| Crystal | Symmetry | System | Functional | Result |
|---|---|---|---|---|
| YAuGe | P-62m | (10-10) surface | ML-r²SCAN | adsorption energy of Cl by r2SCAN -2.8 eV |
| CuSnAsPd | #12 | (001) surface plane | ML-RPBE | adsorption energy of C by RPBE 4.1 eV |